crystal  functional  energy per unit area to separate the interface into unrelaxed slabs [J/m²]
monolayer SnSe on Ta2Se  ML-r²SCAN+rVV10  0.38